| Compound | Space group | Functional | Dimensionless Fröhlich coupling strength for electrons |
|---|---|---|---|
| BiSbO₃ | R3m | ML-r2SCAN+rVV10 and r2SCAN | 1.69 |
| CdK₂ICl₃ | P3m1 | ML-r2SCAN+rVV10 and r2SCAN | 3.32 |
| weberite-type NbGd₃O₇ | C222₁ | ML-r2SCAN | 3.44 |
| SrGe₃S₄ | Pm | ML-r2SCAN+rVV10 and r2SCAN | 0.86 |